Neural-network predictions for materials that may not exist (not simulated directly):

We ran ML-HSE06 on a learned potential's paths on vacancy-mediated oxygen self-diffusion in Dy2Mo3O12 (dysprosium molybdenum oxide) (space group P-421m, No. 113) (ion charge: -2, path: the easiest) and found that its migration barrier is 0.83 eV.